Surrogate-model predictions

fcc iridium (space group #225), diffusion of the S_Ir-V_Ir complex
functional: ML-predicted r2SCAN meta-GGA
migration barrier: 1.64 eV